A fitted model's guesses for materials that may not exist

At the ML-HSE06 hybrid DFT level, tetragonal P₂H₁₀Cl₂N₂Pt in P4/mnc shows an estimated min. direct gap of 2.88 eV.
At the ML-r2SCAN meta-GGA level, trigonal BaGaZn in P3m1 shows a spectral position of the reflectivity minimum of 466 nm.
According to ML-r2SCAN meta-GGA, BaNi2As2 in I4/mmm has a Debye temperature from the mean lattice vibrational frequency of 269 K.
According to ML-r2SCAN+rVV10, orthorhombic ScTe₃ in Cmcm has an E_form (SOC) of -0.83 eV atom⁻¹.
According to ML-r2SCAN+U, cubic NaCr₂Ag₂AsCl₁₀ in Fm3̄m has an estimated derivative of the smallest direct gap with respect to ln V of 0.55 eV.
According to ML-r2SCAN meta-GGA, monoclinic Ca₃Sc₆Zn₆Ga₁₉ in Pm has a longitudinal elastic wave velocity (vl) of 4.96 km s⁻¹.
At the ML-r2SCAN meta-GGA level, tetragonal LiSnAs in P4/nmm shows an E_coh of 2.93 eV atom⁻¹.
At the ML-r2SCAN+rVV10 level, amorphous lanthanum hafnium titanium yttrium oxide (La₀.₃₉Hf₀.₂₉Ti₀.₂₄Y₀.₀₈O₁.₇₆₅) (remark: a learned potential made the glass) shows a mean bond length ⟨d⟩ of 2.260 Å.
At the ML-r2SCAN meta-GGA level, Zr8TaN9 in I4/mmm shows a reflectance R(λ_dip) of 32.7 %.
At the ML-r2SCAN meta-GGA level, rhombohedral La₂MgSnO₆ in R32 shows a Poisson's ratio of 0.287.
According to ML-r2SCAN+rVV10, SrIrSb2 in Cmcm has an interband contribution to ε2 at 3 eV of 9.3.
At the ML-r2SCAN shifted to the HSE06 gap level, monoclinic LiSm(CN₂)₂ in P2₁/m shows a double refraction for 589 nm light of 0.62.